# Values estimated by a neural network for real and hypothetical materials (not first-principles results)

* Cs13Nb2Ca6As10 (P-1): ML-r²SCAN+rVV10 effective mass of electrons 1.51 mₑ